compound & space group & functional & result \\
\hline
Mn5Pt3 & P4/mmm & ML-r2SCAN & plasma frequency 3.3 eV \\
Fe2PGa2 & I4/mmm & ML-r2SCAN & plasma frequency 3.5 eV \\
ZnTaN2 & P3m1 & ML-r2SCAN & r2SCAN plasma frequency 4.4 eV \\
Pd$_{12}$Sn$_{3}$Ga & P4/mmm & ML-r2SCAN & plasma frequency 2.8 eV \\
Y2ZnB10Ir3Rh14 & Fmmm & ML-r2SCAN & plasma frequency 3.1 eV \\
Ti$_{3}$MnB$_{8}$ & Fmm2 & ML-r2SCAN & r2SCAN plasma frequency 3.1 eV \\
BaNi$_{3}$P$_{7}$ & Imm2 & ML-r²SCAN+rVV10, from the Fermi surface & direction-averaged plasma frequency 2.5 eV \\
MgSc$_{5}$ZnSn & P$\bar{3}$1m & ML-r2SCAN & plasma frequency 2.0 eV \\
In$_{2}$Ni$_{3}$Bi$_{2}$ & Pmma & ML-r2SCAN & plasma frequency 4.0 eV \\
Ca$_{4}$InSi$_{3}$ & Pmm2 & ML-r2SCAN & plasma frequency 2.5 eV \\
YLaFe$_{4}$ & F$\bar{4}$3m & ML-r2SCAN & plasma frequency 3.0 eV \\
AlCrCo4Ni4Ir3Pd & I4/mmm & ML-r2SCAN & plasma frequency 3.9 eV \\
La$_{3}$Zr$_{10}$Ta$_{2}$Zn$_{9}$Au$_{2}$ & R3m & ML-r2SCAN & plasma frequency 1.8 eV \\
NiCd$_{4}$ & Im$\bar{3}$m & ML-r2SCAN & plasma frequency 4.6 eV \\
MgRh$_{7}$Sc$_{4}$ & P$\bar{1}$ & ML-r2SCAN & plasma frequency 2.9 eV \\
VO2 & I4/m & ML-r²SCAN+rVV10, from the Fermi surface & direction-averaged plasma frequency 1.2 eV \\
PrAgIn$_{2}$ & P4/nmm & ML-r²SCAN+rVV10 & plasma frequency 4.3 eV \\
CeRuBO & P4/nmm & ML-r2SCAN & plasma frequency 2.0 eV \\
Ca$_{2}$Ga$_{2}$GeIr & P3m1 & ML-r2SCAN & plasma frequency 4.2 eV \\
Ni$_{8}$In$_{2}$P & P4/mmm & ML-r2SCAN & plasma frequency 2.8 eV \\
Pt$_{2}$InGe$_{4}$ & C2/m & ML-r2SCAN & plasma frequency 4.5 eV \\
Zn3Ge2P3Pd14 & P-1 & ML-r2SCAN & plasma frequency 3.4 eV \\
RhPtAu$_{2}$ & P4mm & ML-r2SCAN & plasma frequency 5.8 eV \\
Sc2Mo2In & P4/mbm & ML-r2SCAN & plasma frequency 3.1 eV \\
LaIn$_{3}$Te$_{4}$ & R$\bar{3}$m & ML-r2SCAN & r2SCAN plasma frequency 1.8 eV \\
La$_{6}$CoRh$_{2}$Pd & R3 & ML-r2SCAN & plasma frequency 2.3 eV \\
SrNi$_{4}$Sb$_{12}$ & Im$\bar{3}$ & ML-r2SCAN & plasma frequency 3.6 eV \\
Hf$_{9}$W$_{4}$Se & P6$_{3}$/mmc & ML-r2SCAN & plasma frequency 1.8 eV \\
Zr$_{2}$SiZn & P4mm & ML-r2SCAN & plasma frequency 4.0 eV \\
Hf3Ag & Pm-3n & ML-r2SCAN & plasma frequency 3.7 eV \\
Ta$_{2}$CN & P4/mmm & ML-r2SCAN & plasma frequency 9.3 eV \\
Hf$_{2}$Nb$_{2}$SiPd$_{4}$Rh$_{7}$ & P31m & ML-r2SCAN & plasma frequency 2.8 eV \\